This document contains no calculations or measurements, only machine-learned estimates of what each named method would give. Some random noise has been added.

Evaluating the defect binding energy (pair and separate parts all uncharged, positive means bound) for an extra N atom between lattice sites paired with one Ru atom in place of a host Y atom at nearest-neighbour distance in bixbyite Y2O3 with surrogate HSE06 gives 2.25 eV.
For the interfacial dopant segregation energy for an interstitial Ag atom located at the Si(110)/Sr5Ge3 boundary (remark: an idealized interface), the surrogate r2SCAN value is about -2.7 eV.
For a complex of Hf on the Ga sublattice and an extra Mo atom between lattice sites at nearest-neighbour separation in GaN (remark: all defects neutral), the surrogate HSE06 defect-defect binding energy is 0.77 eV.
If you need the pair stabilization energy (energy saved by combining two neutral defects into a neutral complex) for the N interstitial with the N_i defect as its nearest neighbour in Si (Fd-3m), surrogate HSE06 gives 1.19 eV.
The surrogate r2SCAN+rVV10 relaxed separation work for an overlayer of CuAu(101) on anti-CdI2-type Ta2C(01-11) with Cl at 0.88 monolayer coverage at the buried interface (remark: this method has passed no lab check, and failed one on pairs that react) is 1.78 J/m².
Using surrogate r2SCAN, we find that the impurity-modified work of separation for AlF3(01-12) (rhombohedral trifluoride structure) covered first with B at a coverage of 0.38 ML and then with Cu(111) (remark: not checked against measurements) is 0.3 J/m2.
Using surrogate r2SCAN+rVV10, we find that the separation energy per unit area (after relaxation, impurity kept on the side that minimizes the energy) for an interface holding 2.2 atoms/nm² of Cl between Zr(0001) and Sc2O3(110) (bixbyite structure) (remark: this method failed a lab check: a work of adhesion's change between two substrates) is 1.4 J/m².
We consider the Al(111)/SnO2(110) (rutile structure) junction incorporating O at a coverage of 0.25 ML (remark: this method failed a lab check: a work of adhesion's change between two substrates), for which the surrogate r2SCAN+rVV10 film-substrate work of separation (including relaxation, with the impurity remaining on the surface where it is more stable) is about 2.1 J/m².
